According to ML-HSE06, amorphous As30Te48Se22 (remark: a learned potential made the glass) has an estimated band gap (tail states excluded) of 1.5 eV.
At the ML-r2SCAN level, amorphous Si₀.₇₉La₀.₁₁Al₀.₁O₁.₆₅N₀.₁₆ (remark: a learned potential made the glass) shows an estimated electronic gap counting tail states of 3.8 eV.
According to ML-HSE06, amorphous TeO₂–MgO–Ta₂O₅ (69.4 mol% TeO₂, 28.6 mol% MgO, 2 mol% Ta₂O₅) (remark: a learned potential made the glass) has an estimated electronic gap counting tail states of 3.6 eV.
According to ML-HSE06, amorphous Ga₀.₅₂Al₀.₄₈O₀.₉₈N₀.₃₅ (remark: a learned potential made the glass) has an estimated electronic gap counting tail states of 3.5 eV.
According to ML-r2SCAN, amorphous Ga₀.₆₅Sr₀.₂₅Al₀.₁O₀.₈₁N₀.₃₈ (remark: a learned potential made the glass) has an estimated electronic gap counting tail states of 2.5 eV.
At the ML-r2SCAN+D3 level, amorphous Se₈₆Sb₁₄ (remark: a learned potential made the glass) shows an estimated band gap (tail states excluded) of 1.2 eV.
According to ML-r2SCAN+D3, amorphous Ge₃₉Se₂₈Te₁₇Sb₁₁Ga₅ (remark: a learned potential made the glass) has an estimated band gap (tail states excluded) of 1.2 eV.
At the ML-r2SCAN level, amorphous Al₀.₅Si₀.₃₈La₀.₁₂O₁.₀₉N₀.₄ (remark: a learned potential made the glass) shows an estimated electronic gap counting tail states of 3.3 eV.
According to ML-r2SCAN, amorphous La68As32 oxynitride with 27% N (remark: a learned potential made the glass) has an estimated electronic gap counting tail states of 2.8 eV.
At the ML-r2SCAN level, amorphous Sr60Si33Sc7 oxide (remark: a learned potential made the glass) shows an estimated electronic gap counting tail states of 3.9 eV.
At the ML-HSE06 level, amorphous Sb14Ge20Se51S15 (remark: a learned potential made the glass) shows an estimated band gap (tail states excluded) of 2.4 eV.
At the ML-HSE06 level, amorphous Te₄₄As₂₅Ga₁₄Si₁₂Se₅ (remark: a learned potential made the glass) shows an estimated band gap (tail states excluded) of 1.6 eV.
At the ML-HSE06 level, amorphous Si58La42 oxynitride with 40% N (remark: a learned potential made the glass) shows an estimated electronic gap counting tail states of 4.1 eV.
At the ML-r2SCAN level, amorphous MgO–SiO₂–Al₂O₃ (63 mol% MgO, 28.3 mol% SiO₂, 8.7 mol% Al₂O₃) (remark: a learned potential made the glass) shows an estimated electronic gap counting tail states of 4.0 eV.
According to ML-HSE06, amorphous Si₀.₈₆Sc₀.₁₄O₁.₁₇N₀.₅ (remark: a learned potential made the glass) has an estimated electronic gap counting tail states of 4.4 eV.
At the ML-r2SCAN level, amorphous Ga₂O₃-Y₂O₃ (molar ratio 80:20) (remark: a learned potential made the glass) shows an estimated electronic gap counting tail states of 3.4 eV.